## AlCr₂Se₂ [I4/mmm]
ML-r2SCAN+rVV10 results
formation enthalpy: -0.42 eV per atom

## MnAl2InAs5 [P4/m]
ML-DFT (r2SCAN) results
formation enthalpy: -0.32 eV per atom

## Nd₅AcN₆ [C2/m]
ML-DFT (r2SCAN) results
formation enthalpy: -1.54 eV per atom

## Zr₄Ga₉Co₆As₉ [P3m1]
ML-DFT (r2SCAN) results
formation enthalpy: -0.49 eV per atom

## Ti₂Ta₂Pt [I4/mmm]
ML-DFT (r2SCAN) results
formation enthalpy: -0.45 eV per atom

## TaAl₁₄CoSi₂₄As₈ [Pmmm]
ML-DFT (r2SCAN) results
formation enthalpy: -0.13 eV per atom

## GeIrO₃ [P1̄]
ML-DFT (r2SCAN) results
formation enthalpy: -1.15 eV per atom

## Zr2SiIr3 [Immm]
ML-DFT (r2SCAN) results
formation enthalpy: -1.03 eV per atom